## CaAuBN in P4/nmm
ML-DFT-r2SCAN results
minimum plasma energy ħω_p: 2.67 eV

## MgSnAsP in Cc, no. 9
ML-r2SCAN+rVV10 and r2SCAN results
polaron binding energy for electrons: 5 meV

## RhMg$_2$Zn$_5$ in I4/mmm, no. 139
ML-DFT-r2SCAN results
minimum plasma energy ħω_p: 5.67 eV

## LaSc$_3$Zn$_4$ in R-3c, no. 167
ML-DFT-r2SCAN results
max. plasma freq.: 3.31 eV